Estimates for ideal, clean interfaces

* α-W(111) on tetragonal BiOF(001): surrogate r2SCAN+rVV10 (remark: this method failed a lab check: work of separation) ideal work of separation (W$_{sep}$) 1.33 J/m²
* tetragonal Ba$_2$Nb$_5$O$_9$(001) on trigonal Sc$_2$C(0001): surrogate r2SCAN+rVV10 ideal work of separation (W$_{sep}$) 2.34 J/m²
* cubic SrS(100) on rhombohedral CuRhO$_2$(01$\bar{1}$2): surrogate r2SCAN+rVV10 ideal work of separation (W$_{sep}$) 1.14 J/m²
* Fm-3m HgPo(100) on P4/mmm CoPt(101): surrogate r2SCAN+rVV10 ideal work of separation (W$_{sep}$) 2.11 J/m²
* fluorite-type DyH$_2$(111) on trigonal Sb$_2$Te(0001): surrogate r2SCAN+rVV10 ideal work of separation (W$_{sep}$) 0.99 J/m²
* orthorhombic Pd$_7$Se$_4$(100) on tetragonal TaAs(001): surrogate r2SCAN+rVV10 ideal work of separation (W$_{sep}$) 3.56 J/m²
* rhombohedral AlF$_3$(01$\bar{1}$2) on α-GaGeTe(0001): surrogate r2SCAN+rVV10 ideal work of separation (W$_{sep}$) 0.21 J/m²
* Y(0001)/MoC(10$\bar{1}$1) stack: surrogate r2SCAN+rVV10 (remark: this method has passed no lab check, and failed one on pairs that react) separation work 3.37 J/m²
* tetragonal CrO$_2$(110) on cubic CsCl(110): surrogate r2SCAN+rVV10 (remark: this method failed a lab check: work of separation) ideal work of separation (W$_{sep}$) 0.43 J/m²
* orthorhombic Mo$_2$C(101) on cubic CsAu(110): surrogate r2SCAN+rVV10 (remark: this method failed a lab check: work of separation) ideal work of separation (W$_{sep}$) 1.47 J/m²
* orthorhombic CrB(111) on trigonal CaMg$_2$Sb$_2$(0001): surrogate r2SCAN+rVV10 (remark: this method failed a lab check: work of separation) ideal work of separation (W$_{sep}$) 1.49 J/m²
* P4/mmm TiAl(001) on I4/mcm Co2B(101): surrogate r2SCAN+rVV10 ideal work of separation (W$_{sep}$) 5.29 J/m²